Machine-learning estimates, not calculations

ML-predicted r2SCAN+rVV10 gives antifluorite Ir2P (110) grown on CsCl-type YbIn (110) an interfacial work of separation of 3.34 J m⁻².

ML-predicted r2SCAN+rVV10 gives cubic BaSnO3 (100) grown on δ-ZnCl2 (100) an interfacial work of separation of 0.96 J m⁻².

ML-predicted r2SCAN+rVV10 predicts that a Ca (001) coating on RuO2 (101) (remark: this method has passed no lab check, and failed one on pairs that react) has an interfacial work of separation of 3.78 J m⁻².

ML-predicted r2SCAN+rVV10 gives I4/m Ti4O5(101) on P4/mmm CuAu(001) an interfacial work of separation of 3.15 J m⁻².

ML-predicted r2SCAN+rVV10 gives chalcopyrite CuBS2 (101) grown on cubic RbCl (100) an interfacial work of separation of 0.46 J m⁻².

ML-predicted r2SCAN+rVV10 gives Fm-3m Al(110) on P63/mmc Nb2AlC(0001) an interfacial work of separation of 3.85 J m⁻².

ML-predicted r2SCAN+rVV10 gives hexagonal LaGa2 (10-11) grown on cubic SrTiO3 (100) (remark: this method failed a lab check: work of separation) an interfacial work of separation of 1.52 J m⁻².

ML-predicted r2SCAN+rVV10 predicts that Zn(0001) on KTaO3(110) (cubic perovskite structure) (remark: this method failed a lab check: a work of adhesion's change between two substrates) has an interfacial work of separation of 0.61 J m⁻².